Approximate values: calculated results with some random noise added.

The partition energy (inside In0.5Ga0.5P less inside GaAs) obtained with approximate DFT (r2SCAN) for F as an interstitial at the interface of In0.5Ga0.5P on GaAs(001) (1.56×10¹⁴ per cm²) is -0.07 eV.
Using approximate hybrid DFT (HSE06), we find that the partition energy (inside Ge less inside Si) for Li as an interstitial at the interface of Ge on Si(110) (1.59×10¹⁴ per cm²) is -0.1 eV.
This section concerns Br_i at the Si$_{0.5}$Ge$_{0.5}$/Si(111) heterointerface (1.95 × 10¹⁴ atoms per square centimeter) (remark: another sort of site lies lower; the alloy is an ordered stand-in), whose partition energy (inside Si0.5Ge0.5 less inside Si) in approximate hybrid DFT (HSE06) is -0.19 eV.
According to approximate DFT (r2SCAN), the partition energy (inside In0.25Ga0.75N less inside GaN) for an interstitial fluorine atom at the interface of In$_{0.25}$Ga$_{0.75}$N grown on (0001)-oriented GaN (2.85 × 10¹⁴ atoms per square centimeter) equals about -0.7 eV.
Checked the approximate hybrid DFT (HSE06) partition energy (inside In0.5Al0.5As less inside InP) for Sn_Al or Sn_In at the In$_{0.5}$Al$_{0.5}$As/InP(001) interface (1.43 × 10¹⁴ atoms per square centimeter) and got -0.1 eV.
The approximate hybrid DFT (HSE06) prediction for the partition energy (inside Al0.5Ga0.5As less inside GaAs) of B_Al or B_Ga at the Al$_{0.5}$Ga$_{0.5}$As/GaAs(001) interface (1.56 × 10¹⁴ atoms per square centimeter) is 0.1 eV.
The approximate DFT (r2SCAN) prediction for the partition energy (inside AlAs less inside GaAs) of Sb replacing As at the interface between AlAs and the GaAs(001) substrate (1.56 × 10¹⁴ atoms per square centimeter) is about 0.30 eV.
With approximate hybrid DFT (HSE06), the partition energy (inside In0.5Ga0.5As less inside InP) for Be_Ga or Be_In at the In$_{0.5}$Ga$_{0.5}$As/InP(001) interface (1.43 × 10¹⁴ atoms per square centimeter) is -0.25 eV.
Density functional theory with approximate hybrid DFT (HSE06) puts the partition energy (inside Si0.5Ge0.5 less inside Si) for Sb in place of Ge or Si at the interface of Si0.5Ge0.5 on Si(110) (1.19×10¹⁴ per cm²) (remark: the alloy is an ordered stand-in) at about 0.00 eV.
With approximate hybrid DFT (HSE06), the partition energy (inside Al0.5Ga0.5As less inside GaAs) for an interstitial hydrogen atom at the interface of Al$_{0.5}$Ga$_{0.5}$As grown on (001)-oriented GaAs (1.56 × 10¹⁴ atoms per square centimeter) is about -0.12 eV.
